Machine-learning estimates, not calculations

- tetragonal SrTiO3, Al at a site normally held by Ti adjacent to Zr occupying one Sr site: estimated HSE06 binding energy of the complex formed via Al_Ti(-1) + Zr_Sr(+1) → Al_Ti–Zr_Sr(0) 0.02 eV
- hexagonal La2O3, La on O's site next to interstitial Co: surrogate HSE06 (remark: shallow levels aren't counted) thermodynamic -1/-2 level above the valence band 4.72 eV